Estimates for ideal, clean interfaces

Calculations on cubic SrTiO3(100) grown on rhombohedral Ca2PI(10-14) with ML-r²SCAN+rVV10 yield a W_sep of 0.96 J/m^2.
Calculations on hexagonal InGaO3(10-10) grown on hexagonal CdS(10-10) with ML-r²SCAN+rVV10 yield a W_sep of 0.71 J/m^2.